## Pd (111)/Al-terminated Ti3AlC2 (0001)
ML-r²SCAN+rVV10 results
remark: this method failed a lab check
interfacial cleavage energy: 4.60 J/m2

## Pd (111)/O-terminated PtCoO2 (0001)
ML-r²SCAN+rVV10 results
remark: this method failed a lab check
interfacial cleavage energy: 2.77 J/m2

## Co (0001)/TaC (110)
ML-r²SCAN+rVV10 results
remark: this method failed a lab check
interfacial cleavage energy: 4.48 J/m2

## Pb (111)/ZrSi (210)
ML-r²SCAN+rVV10 results
remark: this method failed a lab check
interfacial cleavage energy: 1.33 J/m2

## CuPd (110)/BeAl2O4 (100)
ML-r²SCAN+rVV10 results
remark: this method failed a lab check
interfacial cleavage energy: 1.68 J/m2

## CuPd (110)/ZrSi2 (001)
ML-r²SCAN+rVV10 results
remark: this method failed a lab check
interfacial cleavage energy: 3.65 J/m2

## Ni (001)/BaO (001)
ML-r²SCAN+rVV10 results
remark: this method failed a lab check
interfacial cleavage energy: 1.18 J/m2

## V (110)/Si-terminated Ti3SiC2 (0001)
ML-r²SCAN+rVV10 results
remark: this method failed a lab check
interfacial cleavage energy: 5.03 J/m2

## In (101)/LaPO4 (010)
ML-r²SCAN+rVV10 results
remark: this method failed a lab check
interfacial cleavage energy: 0.38 J/m2

## Zn (0001)/LiCl (110)
ML-r²SCAN+rVV10 results
remark: this method failed a lab check
interfacial cleavage energy: 0.35 J/m2

## Cu3Au (111)/WSi2 (001)
ML-r²SCAN+rVV10 results
remark: this method failed a lab check
interfacial cleavage energy: 3.07 J/m2

## Ga(010) on B-ended MgB2(0001) (aluminium diboride structure)
ML-r²SCAN+rVV10 results
remark: this method failed a lab check
interfacial cleavage energy: 3.05 J/m2

## Sn (100)/SnO (001)
ML-r²SCAN+rVV10 results
remark: this method failed a lab check
interfacial cleavage energy: 0.41 J/m2

## Mo (110)/KTaO3 (110)
ML-r²SCAN+rVV10 results
remark: this method failed a lab check
interfacial cleavage energy: 1.71 J/m2

## CuPd (110)/Li2SiO3 (100)
ML-r²SCAN+rVV10 results
remark: this method failed a lab check
interfacial cleavage energy: 0.63 J/m2

## AgMg (110)/KBr (110)
ML-r²SCAN+rVV10 results
remark: this method failed a lab check
interfacial cleavage energy: 0.36 J/m2

## Ca (111)/MoN (10−10)
ML-r²SCAN+rVV10 results
remark: this method failed a lab check
interfacial cleavage energy: 2.24 J/m2

## Tl(0001) on B-ended ScB2(0001) (aluminium diboride structure)
ML-r²SCAN+rVV10 results
remark: this method failed a lab check
interfacial cleavage energy: 2.05 J/m2

## Cu (111)/B-terminated ZrB2 (0001)
ML-r²SCAN+rVV10 results
remark: this method failed a lab check
interfacial cleavage energy: 4.16 J/m2

## Fe (110)/Ga-terminated Ti2GaC (0001)
ML-r²SCAN+rVV10 results
remark: this method failed a lab check
interfacial cleavage energy: 3.85 J/m2

## TiAl (101)/Pt2Si (112)
ML-r²SCAN+rVV10 results
remark: this method failed a lab check
interfacial cleavage energy: 3.74 J/m2

## Sb (0001)/corundum-structured Al2O3 (11−20)
ML-r²SCAN+rVV10 results
remark: this method failed a lab check
interfacial cleavage energy: 0.35 J/m2

## CuPd(110) on Ru-ended RuSi(111) (caesium chloride structure)
ML-r²SCAN+rVV10 results
remark: this method failed a lab check
interfacial cleavage energy: 3.47 J/m2

## Al (001)/SrO (001)
ML-r²SCAN+rVV10 results
remark: this method failed a lab check
interfacial cleavage energy: 0.97 J/m2

## Na (110)/Co-terminated CoSi (111)
ML-r²SCAN+rVV10 results
remark: this method failed a lab check
interfacial cleavage energy: 1.56 J/m2

## Pb (111)/W5Si3 (101)
ML-r²SCAN+rVV10 results
remark: this method failed a lab check
interfacial cleavage energy: 1.82 J/m2

## Re (0001)/ReB2 (11−20)
ML-r²SCAN+rVV10 results
remark: this method failed a lab check
interfacial cleavage energy: 5.57 J/m2

## Bi (0001)/C-terminated MoC (0001)
ML-r²SCAN+rVV10 results
remark: this method failed a lab check
interfacial cleavage energy: 1.63 J/m2

## Zn(0001) on Ti-ended Ti2SC(0001) (211 MAX structure)
ML-r²SCAN+rVV10 results
remark: this method failed a lab check
interfacial cleavage energy: 3.41 J/m2

## Al3Sc(111) on Si-ended Mo5Si3(110) (W5Si3 structure)
ML-r²SCAN+rVV10 results
remark: this method failed a lab check
interfacial cleavage energy: 2.67 J/m2

## Sb (0001)/W2B (101)
ML-r²SCAN+rVV10 results
remark: this method failed a lab check
interfacial cleavage energy: 2.23 J/m2

## Cu (001)/Al-terminated Ti2AlC (0001)
ML-r²SCAN+rVV10 results
remark: this method failed a lab check
interfacial cleavage energy: 3.42 J/m2